Approximate values: calculated results with some random noise added.

Here the change in electron barrier height (ΔΦ_B,n) for Ga for Si in plane 3 (site 1, with 4 Si as neighbours) at a contact of amorphous Ti0.33Si0.67 on Si, sample 2 is given by approximate r2SCAN (VASP, relaxed) as 0.5 eV.
The approximate HSE06 with spin–orbit coupling value of the change in electron barrier height (ΔΦ_B,n) for Sb in a void of the film (site 3, with 4 Ti, 3 Ge and 3 Si as neighbours) at a contact of amorphous Ti0.50(Si,Ge)0.50 on Si0.5Ge0.5, sample 17 is about 0.1 eV.
The change in electron barrier height (ΔΦ_B,n) for the Si0.5Ge0.5/amorphous Ti0.62(Si,Ge)0.38 interface (sample 1) with In in place of Si at site 1 of layer 3 (neighboring atoms: 2 Ge and 2 Si), according to approximate HSE06 (VASP, unrelaxed), is about 0.63 eV.
With approximate HSE06 with spin–orbit coupling (Ansatz), the change in electron barrier height (ΔΦ_B,n) for Sb_Si at the a-Ti0.50(Si,Ge)0.50/Si0.5Ge0.5 interface (layer 1, site 5, neighbors: 4 Ti + 2 Si, wide sample 4) is 0.0 eV.
In approximate r2SCAN (VASP, unrelaxed), the change in electron barrier height (ΔΦ_B,n) associated with As for Ge in plane 3 (site 4, with 4 Si as neighbours) at a contact of amorphous Ni0.50(Si,Ge)0.50 on Si0.5Ge0.5, sample 2 is -0.6 eV.
